# Values estimated by a neural network (not calculations)

Ca7FeSi4O16 in P-1, absolute temperature 300 K; ML-r2SCAN+U; lattice thermal conductivity without isotope scattering: 1.9 W/(m K)
ZnU2O6 (10-10) surface in P321; ML-DFT-r2SCAN; E_surf: 1.0 J m⁻²
crystalline HfV–a-ZrO2 interface, with 7 interfacial O atoms per nm²; ML-DFT-r2SCAN (remark: a learned potential made the glass); unrelaxed W_sep: 3.4 J m⁻²
V6Mo5Si in Pmna; ML-DFT-r2SCAN; predicted energy gap: 0.0 eV
YC2/InP(100); ML-DFT-r2SCAN; interface energy per unit area: -0.4 J m⁻²
NaGeSbO5 in F-43m; ML-DFT-HSE06; predicted energy gap: 3.7 eV
Zr6In2C in Fm-3m; ML-DFT-r2SCAN; K0: 112 GPa
ZnCN2 in P63/mmc; ML-DFT-r2SCAN; G-modulus: 27 GPa
glassy La0.55Si0.41Mg0.04O1.69; ML-DFT-r2SCAN (remark: a learned potential made the glass); predicted electronic gap counting tail states: 4.5 eV
Bi3Hf–a-HfO2 interface; ML-DFT-r2SCAN (remark: a learned potential made the glass); unrelaxed W_sep: 1.0 J m⁻²
TaCr2/AlSb(110); ML-r2SCAN with HSE06 band edges (remark: this method failed a lab check); n-SBH: 0.9 eV
ZrAl3/α-Ga2O3(0001); ML-r2SCAN with HSE06 band edges (remark: this method failed a lab check); n-SBH: 0.0 eV
Mn in P4132, dilute Sr solute; ML-DFT-r2SCAN; E_sol relative to the pure solute element: 3.0 eV
glassy Ga0.48Zn0.39Sn0.13O1.37; ML-r2SCAN+rVV10 (remark: a learned potential made the glass); energy of formation ΔEf: -1.8 eV/atom
In(101)/LaSeF(10-12) interface; ML-r2SCAN+rVV10 with HSE06 band edges (remark: this method failed a lab check); n-SBH: 0.3 eV
Hg2CdTe2S in Cmc21, interstitial Zn; an ML model of the study of a defect (r2SCAN+rVV10, against HSE06's band edges) (remark: further charges may be stable); defect formation energy (DFE) with EF at the center of the band gap, under defect-favoring growth conditions: 0.9 eV